Estimates from a network trained on simulations for materials that may not exist (not simulated directly)

## SrRu3O8 (P42/m), O vacancy, in the growth that favours it most
ML-r2SCAN with HSE06 band edges results
remark: further charges may be stable
energy of defect formation with the Fermi level at the gap centre: 1.03 eV

## rhombohedral As₂Ca₃O₈ (R-3m), Sr(Ca), growth conditions most conducive to defect formation
ML-r2SCAN with HSE06 band edges results
remark: further charges may be stable
energy of defect formation with the Fermi level at the gap centre: 0.17 eV

## orthorhombic CdPSbSn (I2₁2₁2₁), Hᵢ
an ML model of the study of a defect (r2SCAN+rVV10, against HSE06's band edges) results
remark: further charges may be stable
defect formation energy at mid-gap under the most favorable growth conditions: 1.18 eV

## tetragonal BeHgSe₂ (I-42d), F(Se), growth conditions most conducive to defect formation
ML-r2SCAN with HSE06 band edges results
remark: further charges may be stable
energy of defect formation with the Fermi level at the gap centre: 1.47 eV

## ScAl2HgAuS6 (Pnma), Sc on S's site, in the growth that favours it most
ML-r2SCAN+rVV10 with HSE06 band edges results
remark: further charges may be stable
energy of defect formation with the Fermi level at the gap centre: 4.27 eV

## orthorhombic ScTe₃Tl (Cmc2₁), Mg(Sc), growth conditions most conducive to defect formation
ML-r2SCAN+rVV10 with HSE06 band edges results
remark: further charges may be stable
energy of defect formation with the Fermi level at the gap centre: 0.08 eV

## orthorhombic MgO₄Zn₃ (Pmn2₁), Cr(Mg), growth conditions most conducive to defect formation
ML-r2SCAN with HSE06 band edges results
remark: further charges may be stable
energy of defect formation with the Fermi level at the gap centre: -0.13 eV

## BaLaAuSeS2 (Cmcm), Hf on La's site, in the growth that favours it most
ML-r2SCAN+rVV10 with HSE06 band edges results
remark: further charges may be stable
energy of defect formation with the Fermi level at the gap centre: 1.44 eV

## CuGaTeS (Cc), Cr on Cu's site, in the growth that favours it most
ML-r2SCAN with HSE06 band edges results
remark: further charges may be stable
energy of defect formation with the Fermi level at the gap centre: 1.35 eV

## Ba2ZrO4 (I4/mmm), interstitial H
an ML model of the study of a defect (r2SCAN, against HSE06's band edges) results
remark: further charges may be stable
defect formation energy at mid-gap under the most favorable growth conditions: 0.65 eV

## triclinic Ba₂Ca₂CdHgS₆ (P-1), v(S), growth conditions most conducive to defect formation
ML-r2SCAN+rVV10 with HSE06 band edges results
remark: further charges may be stable
energy of defect formation with the Fermi level at the gap centre: 1.52 eV

## orthorhombic Ba₃Bi₃Sc (Cmce), La(Ba)
an ML model of the study of a defect (r2SCAN+rVV10, against HSE06's band edges, with one trapped carrier's self-interaction removed) results
remark: further charges may be stable
defect formation energy at mid-gap under the most favorable growth conditions: 0.36 eV